Estimates for ideal, clean interfaces

## P6₃/mmc MoS₂(0001)/I4₁22 CdAs₂(110)
surrogate r2SCAN+rVV10 results
work of separation: 0.52 J/m²

## P4₁32 Ta₃Al₂C(100)/I4₁md TaP(001)
surrogate r2SCAN+rVV10 results
work of separation: 4.63 J/m²

## Fm3̄m HfO₂(110)/Pca2₁ ZrO₂(100)
surrogate r2SCAN+rVV10 results
work of separation: 1.66 J/m²

## P6₃/mmc YSF(0001)/P3₁21 BiPO₄(0001)
surrogate r2SCAN+rVV10 results
work of separation: 1.25 J/m²

## I41/amd Sn(110) on P21/m V2O5(001)
surrogate r2SCAN+rVV10 results
remark: this method failed a lab check: work of separation
work of separation: 0.99 J/m²

## film of Pd(001) on α-MoB-structured MoB(110)
surrogate r2SCAN+rVV10 results
remark: this method has passed no lab check, and failed one on pairs that react
work of separation: 4.16 J/m²

## Pbcn W₂C(010)/Fm3̄m Ir(111)
surrogate r2SCAN+rVV10 results
work of separation: 5.66 J/m²

## R3̄c Fe₂O₃(011̄2)/I4₁/amd SrCu₂O₂(100)
surrogate r2SCAN+rVV10 results
work of separation: 1.67 J/m²

## C2/m TaTe₂(201̄)/P3̄m1 Ge₂Sb₂Te₅(0001)
surrogate r2SCAN+rVV10 results
remark: this method failed a lab check: work of separation
work of separation: 0.29 J/m²

## P4₂/mnm FeGa₃(101)/P4̄m2 CdZnTe₂(100) [zincblende (110)]
surrogate r2SCAN+rVV10 results
work of separation: 1.22 J/m²

## film of AgMg(110) on C40-structured TaSi₂(0001)
surrogate r2SCAN+rVV10 results
remark: this method has passed no lab check, and failed one on pairs that react
work of separation: 2.42 J/m²

## P6₃/mmc Cr₂AlC(0001)/I4mm Pb₂ZrTiO₆(110) [perovskite (100)]
surrogate r2SCAN+rVV10 results
remark: this method failed a lab check: work of separation
work of separation: 1.94 J/m²